Neural-network predictions for possibly hypothetical materials (not first-principles results)

We ran ML-r2SCAN meta-GGA on YMg2Sb3Pt3 (P63/mmc) and found that its unscreened plasma energy of free electrons is 3.8 eV. We ran ML-r2SCAN meta-GGA on Sc3PdGa2 (P4/mmm) and found that its unscreened plasma energy of free electrons is 3.7 eV. We ran ML-r2SCAN meta-GGA on Ag₃La₂MnPd₉Rh₄V₂ (No. 99) and found that its unscreened plasma energy of free electrons is 3.0 eV. We ran ML-r2SCAN meta-GGA on AuSiZn₄ (No. 216) and found that its unscreened plasma energy of free electrons is 6.9 eV. When Ga₃Y₂Zn₂ (No. 63) is calculated with ML-r2SCAN meta-GGA, the unscreened plasma energy of free electrons is 3.2 eV. When Cr₇O₁₂ (No. 204) is calculated with ML-r2SCAN+U, the unscreened plasma energy of free electrons is 1.1 eV. We ran ML-r2SCAN meta-GGA on Hf6AsPPt2Au2 (P-62m) and found that its unscreened plasma energy of free electrons is 2.7 eV. When CaFeCoP2 (I-4m2) is calculated with ML-r2SCAN meta-GGA, the unscreened plasma energy of free electrons is 3.7 eV.